# Learned estimates of DFT results for known or invented materials (not simulated directly)

LiRu2W [Fm-3m], neutral Ru vacancy defect, Ru-rich growth conditions; ML-r²SCAN; energy of formation 2.3 eV
CN2OZr6 [R3], neutral O vacancy defect, O-rich growth conditions; ML-r²SCAN; energy of formation 5.9 eV
SbSn2Te [P4/mmm], neutral Te vacancy defect, Te-rich growth conditions; ML-r²SCAN; energy of formation 1.7 eV
Ca4Ga3Pt [Amm2], neutral Ca vacancy defect, Ca-rich growth conditions; ML-r²SCAN; energy of formation 2.0 eV
AcCr2NaO8 [I-4m2], neutral O vacancy defect, O-rich growth conditions; ML-r²SCAN; energy of formation 3.6 eV
Sc4RhMg3 [R-3m], neutral Sc vacancy, Sc-rich; ML-r²SCAN; energy of formation 1.6 eV
Co2Np [R3m], neutral Np vacancy defect, Np-rich growth conditions; ML-r²SCAN; energy of formation 1.9 eV
FeO(OH) [P-1], neutral O vacancy, O-rich; ML-r²SCAN; energy of formation 2.9 eV